# Machine-learning estimates for materials that may not exist (not calculations)

amorphous Sn79Mg21 oxide | ML-r²SCAN+rVV10 (remark: a learned potential made the glass) | average coordination number of the cations: 5.7
amorphous 40ZnO-35GeO<sub>2</sub>-25SnO<sub>2</sub> (mol%) | ML-r²SCAN+rVV10 (remark: a learned potential made the glass) | average coordination number of the cations: 4.8
amorphous Ni65Sc21Si14 oxide | ML-r²SCAN+rVV10 (remark: a learned potential made the glass) | average coordination number of the cations: 4.8
amorphous Bi51Nb36Ti13 oxide | ML-r²SCAN+rVV10 (remark: a learned potential made the glass) | average coordination number of the cations: 5.7
amorphous 29.5In<sub>2</sub>O<sub>3</sub>-22Al<sub>2</sub>O<sub>3</sub>-30.3ZnO-18.2SnO<sub>2</sub> (mol%) | ML-r²SCAN+rVV10 (remark: a learned potential made the glass) | average coordination number of the cations: 5.1
amorphous 54.2In<sub>2</sub>O<sub>3</sub>-32.7B<sub>2</sub>O<sub>3</sub>-13.1GeO<sub>2</sub> (mol%) | ML-r²SCAN+rVV10 (remark: a learned potential made the glass) | average coordination number of the cations: 4.9
amorphous 78.8SiO<sub>2</sub>-10.3Al<sub>2</sub>O<sub>3</sub>-10.9La<sub>2</sub>O<sub>3</sub> (mol%) | ML-r²SCAN+rVV10 (remark: a learned potential made the glass) | average coordination number of the cations: 4.5
a-Si<sub>0.57</sub>Ca<sub>0.23</sub>B<sub>0.2</sub>O<sub>1.194</sub>N<sub>0.317</sub> | ML-r²SCAN+rVV10 (remark: a learned potential made the glass) | average coordination number of the cations: 4.3
amorphous Sb76B16Sn8 oxide | ML-r²SCAN+rVV10 (remark: a learned potential made the glass) | average coordination number of the cations: 4.9
a-Si<sub>0.51</sub>Zr<sub>0.42</sub>Nb<sub>0.07</sub>O<sub>0.914</sub>N<sub>0.748</sub> | ML-r²SCAN+rVV10 (remark: a learned potential made the glass) | average coordination number of the cations: 5.0
amorphous 34.2Ga<sub>2</sub>O<sub>3</sub>-65.8SiO<sub>2</sub> (mol%) | ML-r²SCAN+rVV10 (remark: a learned potential made the glass) | average coordination number of the cations: 4.2
amorphous Hf87Ni9Si4 oxide | ML-r²SCAN+rVV10 (remark: a learned potential made the glass) | average coordination number of the cations: 6.2
a-Si<sub>0.79</sub>Sr<sub>0.19</sub>Hf<sub>0.02</sub>O<sub>0.541</sub>N<sub>0.846</sub> | ML-r²SCAN+rVV10 (remark: a learned potential made the glass) | average coordination number of the cations: 4.6
amorphous 54WO<sub>3</sub>-46GeO<sub>2</sub> (mol%) | ML-r²SCAN+rVV10 (remark: a learned potential made the glass) | average coordination number of the cations: 4.7
amorphous Hf40Al34Si26 oxide | ML-r²SCAN+rVV10 (remark: a learned potential made the glass) | average coordination number of the cations: 5.1
amorphous 55.6Al<sub>2</sub>O<sub>3</sub>-41.3SiO<sub>2</sub>-3.2P<sub>2</sub>O<sub>5</sub> (mol%) | ML-r²SCAN+rVV10 (remark: a learned potential made the glass) | average coordination number of the cations: 4.4